Surrogate-model predictions for possibly hypothetical materials (not simulated directly)

We ran ML-r2SCAN on V(O)[0] in CaNb2O6 (calcium metaniobate) in #12 (oxygen-rich environment) and found that its energy of formation is 5.86 eV.

When V(Sc)[0] in Ba3ScBi3 intermetallic in #64 (scandium-rich environment) is calculated with ML-r2SCAN+rVV10, the energy of formation is 3.10 eV.

We ran ML-r2SCAN+rVV10 on V(Cu)[0] in Cu3PS4 (copper thiophosphate) in #216 (copper-rich environment) and found that its energy of formation is 0.14 eV.

When V(Si)[0] in GeSiTe3 in #1 (silicon-rich environment) is calculated with ML-r2SCAN+rVV10, the energy of formation is 1.18 eV.

When V(O)[0] in Ti3SiO6 in #148 (oxygen-rich environment) is calculated with ML-r2SCAN, the energy of formation is 6.04 eV.

When V(La)[0] in lanthanum tin nitride (La3Sn6N11) in #100 (lanthanum-rich environment) is calculated with ML-r2SCAN, the energy of formation is 8.83 eV.

When V(Se)[0] in Zn5Te4Se in #82 (selenium-rich environment) is calculated with ML-r2SCAN+rVV10, the energy of formation is 3.89 eV.

We ran ML-r2SCAN on a neutral Sr vacancy in SrPb2Bi2 in Cmcm (Sr-rich) and found that its energy of formation is 2.79 eV.

When V(Ba)[0] in barium gallium antimonide (Ba4GaSb4) in #137 (barium-rich environment) is calculated with ML-r2SCAN, the energy of formation is 4.21 eV.

When V(N)[0] in manganese iron chromium nitride (Mn4FeCr7N12) in #99 (nitrogen-rich environment) is calculated with ML-r2SCAN, the energy of formation is 0.57 eV.

We ran ML-r2SCAN on a neutral Y vacancy in Ag2Y5In9 in P4/nmm (Y-rich) and found that its energy of formation is 2.07 eV.

When a neutral S vacancy in Ac2Ni2S5 in C2/c (S-rich) is calculated with ML-r2SCAN+U, the energy of formation is 2.29 eV.

We ran ML-r2SCAN on V(O)[0] in Be4AlB3O10 in #160 (oxygen-rich environment) and found that its energy of formation is 6.98 eV.

When V(Ti)[0] in EuTiPb intermetallic in #186 (titanium-rich environment) is calculated with ML-r2SCAN, the energy of formation is 0.88 eV.

We ran ML-r2SCAN on V(O)[0] in mercury ruthenium oxide (HgRuO3) in #62 (oxygen-rich environment) and found that its energy of formation is 2.45 eV.

When V(O)[0] in Li3NiFeSc3O8 in #21 (oxygen-rich environment) is calculated with ML-r2SCAN+U, the energy of formation is 6.12 eV.